Formula	Space group	Method	Result
Pd2FeSn	Imm2	ML-DFT (r2SCAN)	Young's modulus 106 GPa
Sr2Ca3Ni4	P2_1/c	ML-DFT (r2SCAN)	cohesive energy 3.2 eV/atom
YMnSnSe4	Imma	ML-DFT (r2SCAN)	width of hyperbolic range 0.00 eV
BaCaCdS3	Pnma	ML-r2SCAN+rVV10 shifted to the HSE06 gap	birefringence at 589 nm 0.024